Estimates, from a fitted model

Columns: ML-estimated fundamental band gap [eV]; ML-estimated melting point [kelvin]; ML-estimated low-frequency dielectric constant; ML-estimated incompressibility [GPa]
AlAgHg2S4 1.7, 1157, 15, 58
BaCo2SiS6 1.7, 1363, 13, 45.6
Y3GaWSe7S 1.2, 1494, 16, 62
SrAl0.75Ga0.25SiH 0.67, 1086, 19, 49.5
Ca2.055Al0.1Fe0.685O4 1.3, 1737, 15, 120
orthorhombic TmAlO3 (Pnma) 7.9, 2190, 15, 211
RbNdGeSe4 2.3, 1201, 11, 22.2
Si0.99Hg0.01 (Fd-3m) 1.1, 1524, 12, 94
MnSb1.98Ho0.02O4 2.6, 1124, 10, 47.7
Yb0.7Lu0.3Se 0.9, 2143, 13, 65
cubic Ga5AgO8 (Fd-3m) 3.6, 1762, 11, 180
K3Na0.9Ag0.1Sn3Se8 2.1, 834, 10, 16.7
LiSb3SnN6 1.9, 1079, 23, 91
Cd0.01Zn0.99Te 2.3, 1499, 10, 49.9
hexagonal GaSn4C2S (P-6m2) 1.0, 980, 18, 74
CuIn0.08Al0.92S2 3.2, 1495, 7.8, 94
Sn3P0.9As0.1O4F3 4.1, 738, 17, 17.3
HoPd0.0368Ni0.8832Sb 0.14, 1765, 20, 99
Cu2CdSn0.04Ge0.96Se4 1.2, 1059, 12, 64
Cs3Sb0.91Bi1.09Cl9 2.8, 893, 12, 15.3
NiZn2InTe4 1.1, 1103, 13, 42.6
NiC2(ON)2 3.4, 868, 5.2, 37.9
IrB3As3 1.2, 1609, 16, 151
V0.04Si0.96S2 2.5, 1253, 6.2, 19.2
AlPSe4 2.4, 925, 7.9, 20.9
CsCeCdRh2Se6 0.8, 1357, 14, 42.7
MoS0.02Se1.98 1.5, 1509, 14, 45.6
CuC0.952S0.952N0.96Br0.04 3.8, 750, 5.2, 38.7
phosphorus(V) sulfide 3.1, 549, 6.1, 10.4
Cs3Ca3CdI11 4.2, 842, 7.1, 12.8
ZnSc2S2.96Se1.04 1.9, 1689, 14, 79
NaSbP2O8 4.5, 1170, 7.5, 38.1